ML estimates for known or invented materials (not calculations):

| crystal | symmetry | theory | daylight transmission at 10 nm thickness [%] |
|---|---|---|---|
| Sr4BaTa3O12 | Im-3m | ML-r²SCAN | 97 |
| Np2Co7Ir14S31 | P-6m2 | ML-r²SCAN | 33.1 |
| Sc4NiBa3 | P4/mmm | ML-r²SCAN | 36.2 |
| Pd6AlIn | P4/mmm | ML-r²SCAN | 16.0 |
| Mg2Rh5PdB2 | P4/mbm | ML-r²SCAN | 23.8 |
| MgYNi2P2 | P-3m1 | ML-r²SCAN | 40.1 |
| YLaAgTi | F-43m | ML-r²SCAN | 28.6 |
| ReRuOsB6 | R3c | ML-r²SCAN | 31.4 |
| CaLa3S4 | Cmmm | ML-r2SCAN+rVV10 | 80.2 |
| YGa3Mn2N6 | C2/m | ML-r²SCAN | 59.4 |
| La6Ir2TeS3 | P-3m1 | ML-r2SCAN+rVV10 | 57.2 |
| Y7HfMg7Al16Co | Pmmm | ML-r²SCAN | 18.3 |
| Y2Ag3Al4Sn | P-4m2 | ML-r²SCAN | 20.5 |
| Co3CuAl4 | P4/mmm | ML-r²SCAN | 32.3 |
| BaLa3NiGe3Pt11 | R-3m | ML-r²SCAN | 24.7 |
| CaPo3SbAu | P-6 | ML-r2SCAN+rVV10 | 17.8 |
| ZnGe | Cmc21 | ML-r²SCAN | 13.7 |
| Tm2FeZn2 | C2/m | ML-r²SCAN | 27.1 |
| AgIn11 | P4/mmm | ML-r²SCAN | 14.5 |
| YIn3 | I4/mmm | ML-r²SCAN | 15.1 |
| La7Ga3 | P63mc | ML-r²SCAN | 19.2 |
| Gd8Ge3AsSe2S2 | R-3m | ML-r2SCAN+rVV10 | 44.0 |
| distrontium rhodate | I4/mmm | ML-r²SCAN | 71.6 |
| Y3Mg3Cu2Ag | P-62m | ML-r²SCAN | 29.9 |